Properties predicted by machine learning for materials that may not exist:

- Y₅MnPd₃Pt₂Au (Cm): ML-r2SCAN meta-GGA formation energy per atom -0.96 eV per atom
- CrMo₃₁O₄₈ (R3): ML-r2SCAN+U+rVV10 formation energy per atom -1.90 eV per atom